# Approximate values from a learned model for known or invented materials (not first-principles results)

Zn on Mg's site in MgTiSe2 (space group I-42d) was studied in ML-r2SCAN with HSE06 band edges (remark: further charges may be stable), where its ε(0/−) − Ev equals 1.99 eV. Within ML-r2SCAN with HSE06 band edges, Al replacing Ti in BaMg3TiN4 (space group Cm, no. 8) (remark: further charges may be stable) is found to have an ε(0/−) − Ev of 0.53 eV. Within ML-r2SCAN with HSE06 band edges, interstitial O in LaSnO4 (space group C2/c) (remark: further charges may be stable) is found to have an ε(0/−) − Ev of 2.00 eV. Within ML-r2SCAN+rVV10 with HSE06 band edges, Co replacing Sn in BaZnSnS4 (space group Fdd2, no. 43) (remark: further charges may be stable) is found to have an ε(0/−) − Ev of 1.28 eV. Within ML-DD-RSH-CAM, Zn replacing Mg in Mg2P2O7 (space group P2_1/c, no. 14) (remark: further charges may be stable) is found to have an ε(0/−) − Ev of 8.27 eV. Within ML-r2SCAN with HSE06 band edges, Al replacing Sn in Tb3CuSnS7 (space group P6_3, no. 173) (remark: further charges may be stable; 4f levels left out) is found to have an ε(0/−) − Ev of 0.36 eV. Within ML-DD-RSH-CAM, Al on Ge's site in Ge4SeS3 (space group P-1) (remark: further charges may be stable) is found to have an ε(0/−) − Ev of 0.97 eV. N on O's site in Sr3MgPtO6 (space group R-3c) was studied in ML-HSE (remark: further charges may be stable), where its ε(0/−) − Ev equals 2.06 eV. Within ML-DD-RSH-CAM, antisite Hg on the Rh sublattice in HgRh2S4 (space group Fd-3m, no. 227) (remark: further charges may be stable) is found to have an ε(0/−) − Ev of 0.48 eV. Within ML-r2SCAN+rVV10 with HSE06 band edges, Ta replacing W in WS2 (space group R3m, no. 160) (remark: further charges may be stable) is found to have an ε(0/−) − Ev of 0.07 eV. Within ML-HSE, Se replacing N in Ba(N3)2 (space group P2_1/m, no. 11) (remark: further charges may be stable) is found to have an ε(0/−) − Ev of 2.86 eV. Within ML-DD-RSH-CAM, H at an interstitial site in WSeS (space group P-3m1, no. 164) (remark: further charges may be stable) is found to have an ε(0/−) − Ev of 1.31 eV. Within ML-HSE, a vacancy on the Al sublattice in Pr2Al4O9 (space group P2, no. 3) (remark: further charges may be stable; 4f levels left out) is found to have an ε(0/−) − Ev of 1.85 eV. Within ML-r²SCAN, N replacing O in La2O3 (space group P-3m1, no. 164) (remark: further charges may be stable) is found to have an ε(0/−) − Ev of 2.17 eV. Within ML-r2SCAN with HSE06 band edges, As replacing N in Li6Ga5N7 (space group R3m, no. 160) (remark: further charges may be stable) is found to have an ε(0/−) − Ev of 2.93 eV. Ca replacing Al in AgAlO2 (space group R-3m, no. 166) was studied in ML-HSE (remark: further charges may be stable), where its ε(0/−) − Ev equals 0.06 eV. Sb on Sn's site in RbSn2(PO4)3 (space group R-3) was studied in ML-r2SCAN with HSE06 band edges (remark: further charges may be stable), where its ε(0/−) − Ev equals 4.23 eV. Antisite Te on the Cd sublattice in MgCdTe2 (space group P-4m2, no. 115) was studied in ML-r2SCAN+rVV10 with HSE06 band edges (remark: further charges may be stable), where its ε(0/−) − Ev equals 1.69 eV. Nb on W's site in WMoS4 (space group P-3m1) was studied in ML-r2SCAN+rVV10 with HSE06 band edges (remark: further charges may be stable), where its ε(0/−) − Ev equals 0.09 eV. Within ML-HSE, Cr replacing Ga in GaAlAs2 (space group I-42d, no. 122) (remark: further charges may be stable) is found to have an ε(0/−) − Ev of 0.85 eV. Within ML-r2SCAN with HSE06 band edges, antisite O on the Zr sublattice in ZrV2O7 (space group R-3, no. 148) (remark: further charges may be stable) is found to have an ε(0/−) − Ev of 2.08 eV. Within ML-HSE, Se on S's site in MnSc24Se24S23 (space group P1) (remark: further charges may be stable) is found to have an ε(0/−) − Ev of 1.37 eV. Li replacing Be in BeHgSi2Sb4 (space group P1, no. 1) was studied in ML-HSE (remark: further charges may be stable), where its ε(0/−) − Ev equals 0.00 eV. Ni replacing Zn in Zn2SiO4 (space group Pnma, no. 62) was studied in ML-HSE (remark: further charges may be stable), where its ε(0/−) − Ev equals 4.57 eV.